{"compound": "AgPS2", "space_group": "P2_1", "method": "ML-r2SCAN", "valence-band hole effective mass [mₑ]": 1.19}
{"compound": "a-Al67C25I8 (ρ = 2.149 g/cm³)", "method": "ML-r2SCAN+rVV10", "remark": "a learned potential made the glass", "Young's modulus (Y) [GPa]": 112}
{"compound": "S in Ni at 500 K", "method": "ML-r2SCAN", "GB segregation free energy [eV]": -1.26}
{"compound": "lanthanum(III) telluride", "space_group": "Pnma", "method": "ML-r2SCAN", "valence-band hole effective mass [mₑ]": 0.61}
{"compound": "Mg(0001)/PdSe2 monolayer contact", "method": "ML-r2SCAN+rVV10", "unrelaxed separation energy per unit area [J/m2]": 3.45}
{"compound": "cubic Ti3AlN(111) with a monoclinic Cu2SiSe3(010) overlayer", "method": "ML-r2SCAN+rVV10", "remark": "this method failed a lab check", "work of separation (WoS) [J/m2]": 2.72}
{"compound": "amorphous Sb61Li23Zr16 oxide", "method": "ML-r2SCAN", "remark": "a learned potential made the glass", "zero-frequency dielectric constant": 14.5}
{"compound": "GaAsP (37.5% P)/InAlAs (25% In) interface, pseudomorphic on GaAs(001)", "method": "ML-HSE06 + SOC", "remark": "this method failed a lab check", "conduction band offset (second layer relative to the first layer) [eV]": -0.04}
{"compound": "MgRh on top of Si(001), with Ca segregation", "method": "ML-r2SCAN with HSE06 band edges", "remark": "this method failed a lab check", "E_c − E_F at the interface [eV]": 0.48}
{"compound": "Ga(010) on MgTiO3(0001) (ilmenite structure)", "method": "ML-r2SCAN+rVV10", "remark": "this method failed a lab check", "interfacial cleavage energy [J/m2]": 0.64}
{"compound": "SnBi4O7", "space_group": "Pbca", "system": "Au atom occupying a Sn lattice site (AuSn)", "method": "ML-r2SCAN with HSE06 band edges", "remark": "further charges may be stable", "E(0/−) - E_VBM [eV]": 0.91}
{"compound": "Ca2GaON", "space_group": "I-4m2", "method": "ML-r2SCAN", "modulus of elasticity in shear [GPa]": 58}